Estimated by a model fitted to DFT

| compound | space group | system | method | result |
|---|---|---|---|---|
| B4 ZnO | - | Ti-Zn pair (Ti_Zn–Zn_i) | ML-estimated HSE06 | binding energy (positive if they attract) (Fermi level at mid-gap) -1.72 eV |
| c-BN | - | complex of P incorporated on the B sublattice and interstitial vanadium | surrogate HSE06 | binding energy (positive if they attract) (between neutral defects) 2.69 eV |
| Hf1 O4 Si1 | I41/amd | Be-Cd pair (BeHf–CdHf) | estimated HSE06 | binding energy (positive if they attract) (Be_Hf(0) + Cd_Hf(-1) → Be_Hf–Cd_Hf(-1)) 1.04 eV |
| 4H-SiC | P63mc | Ge on Si's site next to In on Si's site | surrogate HSE06 | binding energy (positive if they attract) (Ge_Si(0) + In_Si(0) → Ge_Si–In_Si(0)) -0.07 eV |